Compound, Space group, Functional, rms band velocity at the Fermi level [×10⁵ m/s]
La2Y3Si4, Pnma, ML-r2SCAN meta-GGA, 1.70
orthorhombic HoPtZn, "Pnma, no. 62", ML-r2SCAN meta-GGA, 5.28
orthorhombic YTi₃C₄, "Cmmm, no. 65", ML-r2SCAN meta-GGA, 5.72
trigonal Os₁₂Ir₅B₁₇, "P3m1, no. 156", ML-r2SCAN meta-GGA, 4.69